# Predictions of a model fitted to DFT for materials that may not exist

NaLi18Nb3O17 in Pnna, #52
functional: ML-r2SCAN
ε∞ (r2SCAN): 3.25

Bi(0001) on top of In2O3(0001) (corundum type)
functional: ML-r2SCAN+rVV10
remark: this method failed a lab check
work of separation: 0.66 J/m2

Zr3Te2H6S in R3m, #160
functional: ML-r2SCAN+rVV10
incompressibility: 76 GPa

amorphous La0.6Al0.4O0.91N0.39 on InGaAs2
functional: ML-r2SCAN with hybrid band edges, after melting in r2SCAN
remark: this method failed a lab check
conduction band discontinuity (La0.6Al0.4O0.91N0.39 relative to InGaAs2): 2.22 eV

LiMnP in I-4, #82
functional: ML-r2SCAN
orientation-averaged linear expansion coefficient α(300 K): 16.1 ppm/°C

Na2Al4O7(0001) surface in P-3, #147
functional: ML-r2SCAN
specific surface energy: 1.02 J/m2

Zr9Re12Ir8P6 in P312, #149
functional: ML-r2SCAN
estimated Eg: 0.00 eV

PdP2 in C2/c, P migration by the vacancy mechanism, path: the easiest
functional: ML-HSE06 on a learned potential's paths
migration barrier: 0.98 eV

C4H10AuO2PSe2 in Iba2, (111) surface, from the bulk band edges
functional: ML-r2SCAN
ionisation energy: 5.04 eV

BiAsSe in C2/m, #12
functional: ML-r2SCAN+rVV10
remark: without LO-TO splitting
highest optical phonon frequency at Γ: 229 cm⁻¹

amorphous Si60Te40
functional: ML-r2SCAN+rVV10
remark: a learned potential made the glass
formation energy: 0.10 eV atom⁻¹

Y2BiS in P63/mmc, (10-10) surface
functional: ML-r2SCAN
work function Φ: 3.62 eV